compound & symmetry & system & functional & swap energy ΔE_swap for two nearby atoms [eV] \\
\hline
WRu6In5 & No. 65 & paired In-on-W and W-on-In antisites, charge: 0 & ML-DFT (r2SCAN) & 0.20 \\